Estimates, from a fitted model

For each compound: ML-estimated band gap energy [eV]; ML-estimated Debye temperature [kelvins]; ML-estimated bulk modulus [gigapascals]; ML-estimated thermal conductivity k [W/(m K)]
BrRe₃Te₄, 0.90 140 26 1.3
Ir₀.₉₉₃Pt₀.₀₀₉Os₀.₀₂Sb₀.₉₇₉S₀.₉₉₃, 1.30 340 160 9
La₀.₉₉Pr₀.₀₁I₃, 3.27 140 24 0.68
CaNbCo3O8, 1.55 490 140 3.6
AgBaLaTe₃, 1.66 170 36 0.8
KCeSiTe₀.₁S₃.₉, 2.76 250 32 1.1
NdOBr0.81Cl0.19 (Pnma), 4.87 260 60 2.1
Sr₁.₉₇Ca₀.₀₃GeO₄, 5.11 400 90 2.3
ZnTa2N4, 1.42 470 230 8
BaNa₂Sn₀.₃K₀.₇S₄, 2.68 240 27 0.9
CaO₆Rb₂Te₂, 4.11 240 33 1.2
Cs₄Hf₃Se₁₆Si₄, 1.99 160 21 0.67
Zn₁.₁Ga₁.₈Ge₀.₀₉₄Zr₀.₀₀₆O₄, 4.52 530 180 7.5
Hg₀.₁₂SeZn₀.₈₈, 1.86 250 62 2.3
N1.94O0.06TeSeSI2, 1.67 130 14 1.0
Ti4Al0.25Ga0.75S8, 0.38 390 90 1.6